ML-r2SCAN+rVV10 with HSE06 band edges gives monolayer WS2 on ZrTe2 (remark: this method failed a lab check) a Schottky barrier to the conduction band of 1.19 eV.
ML-r2SCAN+rVV10 with HSE06 band edges gives the 1L HfS2/Al(111) interface (remark: this method failed a lab check) a Schottky barrier to the conduction band of 0.28 eV.
ML-r2SCAN+rVV10 with HSE06 band edges gives the 1L MoTe2/HfTe2 interface (remark: this method failed a lab check) a Schottky barrier to the conduction band of 1.10 eV.
ML-r2SCAN+rVV10 with HSE06 band edges predicts that monolayer GaTe on HfTe2 (remark: this method failed a lab check) has a Schottky barrier to the conduction band of 1.28 eV.